Machine-learning estimates, not calculations

When a single W atom replacing La next to a single Sr atom replacing La in hexagonal La2O3 is calculated with ML-HSE06, the stabilization energy of the pair in Sr_La(-1) + W_La(0) → Sr_La–W_La(-1) is 0.14 eV.
We ran ML-estimated HSE06 on a nearest-neighbor pair of Lu at a Si site and F at an O site in quartz (SiO2) in P3221 and found that its binding energy of the +1 complex is 1.72 eV.
When a missing Ga atom beside P in place of one Ga atom in zinc-blende GaAs is calculated with ML-predicted HSE06, the charge-neutral pair binding energy is 2.43 eV.
When a nearest-neighbor pair of a N atom at an interstitial site and an extra, interstitial Cl atom in cubic GaP is calculated with ML-predicted HSE06, the binding energy (positive if they attract) (between neutral defects) is 1.63 eV.
We ran estimated HSE06 on W on Hf's site next to interstitial vanadium (V, which isn't a vacancy) in HfO2 in Pca21 and found that its binding energy of the complex (> 0 is attractive) for (W_{Hf}-vanadium_{i})^1- formed from W_{Hf}^1- + vanadium_{i}^0 is 1.24 eV.
We ran surrogate HSE06 on the B_Mg-Zn_Mg pair in rock-salt MgO and found that its association energy for B_Mg(+1) + Zn_Mg(0) → B_Mg–Zn_Mg(+1) is 0.51 eV.
We ran ML-estimated HSE06 on one C atom in place of a host B atom immediately neighbouring F substituting for N in BN in F-43m and found that its charge-conserving binding energy for C_B(+1) + F_N(0) → C_B–F_N(+1) is 1.68 eV.
When a Ga atom at an interstitial site next to a K atom at an interstitial site in β-Ga2O3 is calculated with ML-estimated HSE06, the binding energy in the neutral charge state is -0.17 eV.
We ran ML-predicted HSE06 on O on C's site next to Sr on C's site in 4H-SiC in P63mc and found that its binding energy (Fermi level at the valence band's top) is -0.92 eV.
When a complex of substitutional Ba on the Al sublattice and substitutional Ti on the Al sublattice in rhombohedral LaAlO3 is calculated with surrogate HSE06, the charge-conserving binding energy for Ba_Al(+1) + Ti_Al(+1) → Ba_Al–Ti_Al(+2) is 0.17 eV.
When F at an interstitial site neighboring vanadium at an interstitial site in bixbyite In2O3 is calculated with ML-estimated DFT-HSE06, the pairing energy (energy released on pairing) for F_i^- + vanadium_i^3+ ⇌ (F_i-vanadium_i)^2+ is 1.39 eV.
We ran ML-predicted HSE06 on an extra C atom between lattice sites directly beside one Fe atom in place of a host Al atom in wurtzite AlN in P63mc and found that its energy gain upon Fe_Al(0) + C_i(+4) → Fe_Al–C_i(+4) is 0.1 eV.
When substitutional P on the Cu site as a nearest neighbour of Te substituting for O in cuprite Cu2O is calculated with ML-HSE06, the binding energy with the Fermi level at the conduction band's bottom is 0.63 eV.
We ran ML-predicted HSE06 on the Ca_Zr-In_Zr pair in monoclinic ZrO2 and found that its neutral-state association energy is 0.82 eV.
When interstitial F next to interstitial vanadium (V, which isn't a vacancy) in diamond cubic Si in Fd-3m is calculated with ML-estimated HSE06, the binding energy (positive if they attract) (F_i(+1) + vanadium_i(0) → F_i–vanadium_i(+1)) is 1.35 eV.
We ran ML-HSE06 on C on Si's site next to interstitial Be in β-Si3N4 and found that its defect-pair binding energy for C_Si(0) + Be_i(+2) → C_Si–Be_i(+2) is 1.36 eV.
We ran estimated HSE06 on the first-neighbour pair formed by F substituting for Se and the W-on-Zn substitution in cubic ZnSe and found that its pair binding energy (F_Se(+1) + W_Zn(+2) → F_Se–W_Zn(+3)) is -0.48 eV.
When a vacancy of Sb next to interstitial Co in zinc-blende GaSb in F-43m is calculated with surrogate HSE06, the energy gain upon v_Sb(-1) + Co_i(+1) + e⁻ → v_Sb–Co_i(-1) is 1.21 eV.
When a single B atom replacing Hf next to W substituting for Hf in HfZrO4 in Pc (an ordered alloy) is calculated with estimated HSE06, the complex binding energy for total charge +1 is 0.97 eV.
When the 1NN complex of one O atom in an interstitial position with C on the O sublattice in α-Al2O3 in R-3c is calculated with surrogate HSE06, the binding energy of the neutral pair is 3.3 eV.
We ran surrogate HSE06 on the Mn_Zn-Ti_Ga pair in InGaZnO4 in P2/m (an ordered alloy) and found that its binding energy (positive if they attract) (Mn_Zn(+1) + Ti_Ga(+1) → Mn_Zn–Ti_Ga(+2)) is -0.21 eV.
We ran estimated HSE06 on interstitial O with Li on the C sublattice as its nearest neighbour in cubic diamond (C) and found that its energy released by the reaction Li_C(-1) + O_i(0) → Li_C–O_i(-1) is 4.04 eV.
When O on P's site next to a vacancy of P in zinc-blende InP is calculated with ML-predicted HSE06, the fixed-charge binding energy for O_P(+1) + v_P(+1) → O_P–v_P(+2) is 0.16 eV.
When the Na_Ga-N_i complex in hexagonal GaN is calculated with ML-predicted HSE06, the fixed-charge binding energy (q = +2) is 2.95 eV.